Q: What does ML-DFT (r2SCAN) give for Ba8SrPd4 (space group C2/m)?
A: The plasma frequency is 1.72 eV.

Q: What does ML-DFT (r2SCAN) give for TiCo4Ge3 (space group I4/mmm)?
A: The plasma frequency is 3.32 eV.

Task: estimate the ML-DFT (r2SCAN) result for Pd2Pt4GeSi3 (space group P-4m2).
Answer: plasma frequency 4.82 eV

Task: estimate the ML-DFT (r2SCAN) result for cubic TiFe$_2$Zn (space group F$\bar{4}$3m, No. 216).
Answer: plasma frequency 4.40 eV

Task: estimate the ML-DFT (r2SCAN) result for monoclinic La$_2$Co$_2$Ge (space group C2/c, No. 15).
Answer: plasma frequency 1.65 eV

Task: estimate the ML-DFT (r2SCAN) result for tetragonal ScNbGe (space group P4/nmm, No. 129).
Answer: plasma frequency 3.64 eV

Task: estimate the ML-DFT (r2SCAN) result for monoclinic RhPd$_2$Sn$_4$ (space group C2/m, No. 12).
Answer: plasma frequency 5.13 eV

Task: estimate the ML-DFT (r2SCAN) result for AuGe (space group P63/mmc).
Answer: plasma frequency 7.49 eV

Task: estimate the ML-DFT (r2SCAN) result for tetragonal Ba$_3$LaFeCo$_3$As$_8$Ir$_4$ (space group I$\bar{4}$m2, No. 119).
Answer: plasma frequency 2.42 eV

Task: estimate the ML-DFT (r2SCAN) result for monoclinic Sc$_3$ZrN (space group P2$_1$/m, No. 11).
Answer: plasma frequency 1.88 eV

Task: estimate the ML-DFT (r2SCAN) result for orthorhombic Y$_7$AsP$_5$ (space group Cmcm, No. 63).
Answer: plasma frequency 2.13 eV

Q: What does ML-DFT (r2SCAN) give for orthorhombic Sc$_2$Ti$_{15}$Nb$_2$Sb$_3$Se$_{13}$ (space group Pca2$_1$, No. 29)?
A: The plasma frequency is 1.55 eV.

Task: estimate the ML-DFT (r2SCAN) result for tetragonal PdCu$_2$Te (space group I4/mmm, No. 139).
Answer: plasma frequency 4.14 eV

Q: What does ML-DFT (r2SCAN) give for orthorhombic NbAuGa (space group Pnma, No. 62)?
A: The plasma frequency is 3.13 eV.

Q: What does ML-DFT (r2SCAN) give for tetragonal La$_2$YIn (space group P4/mmm, No. 123)?
A: The plasma frequency is 3.33 eV.

Q: What does ML-DFT (r2SCAN) give for tetragonal Hf$_5$Fe$_4$Pd (space group P4/mmm, No. 123)?
A: The plasma frequency is 3.40 eV.

Task: estimate the ML-DFT (r2SCAN) result for La2Pd3Si2 (space group C2/m).
Answer: plasma frequency 3.24 eV

Q: What does ML-DFT (r2SCAN) give for hexagonal La$_3$Al$_2$Ge$_2$ (space group P$\bar{6}$2m, No. 189)?
A: The plasma frequency is 2.30 eV.

Q: What does ML-DFT (r2SCAN) give for In15IrO24 (space group C2)?
A: The plasma frequency is 0.79 eV.

Q: What does ML-DFT (r2SCAN) give for monoclinic PdTaW$_2$C$_3$ (space group Cm, No. 8)?
A: The plasma frequency is 3.63 eV.

Task: estimate the ML-r2SCAN+rVV10 result for monoclinic Sn$_4$PdTe$_2$Se (space group P2/m, No. 10).
Answer: plasma frequency 4.36 eV

Task: estimate the ML-DFT (r2SCAN) result for monoclinic Zn$_7$Cr$_8$SiHg$_8$ (space group Cm, No. 8).
Answer: plasma frequency 3.09 eV

Task: estimate the ML-r2SCAN+rVV10 result for Ni2TaTe3 (space group P21/m).
Answer: plasma frequency 2.03 eV

Q: What does ML-DFT (r2SCAN) give for orthorhombic Fe$_4$RuZr$_3$ (space group Pmmm, No. 47)?
A: The plasma frequency is 3.60 eV.